At 300 K, Ba₀.₄₆Ca₀.₄₆Fe₄Sb₁₂.₀₄ has an ML-estimated lattice thermal conductivity of 1.44 W/mK.

At 300 K, Ti0.36Ta0.4214Nb0.0086V0.21C has an ML-estimated modulus of elasticity of 484 gigapascals.

At 300 K, PbFe₂P₂O₇F₂ has an ML-estimated volume per atom of 13.09 Å³ per atom.

At 300 K, MgK(NiSb)₂ has an ML-estimated lattice thermal conductivity of 3.66 W/mK.

At 300 K, Sm₂Ti₂Pt₃O₁₃ has an ML-estimated thermal conductivity of 5.5 W/(m K).

At 300 K, Ta0.2Nb0.8KBr2O8 has an ML-estimated band gap energy of 2.98 eV.

At 300 K, Cs₃WCO₈ has an ML-estimated Debye temperature of 169 K.

At 300 K, Pt₂.₀₉Rh₁.₉₁ has an ML-estimated modulus of elasticity of 251 gigapascals.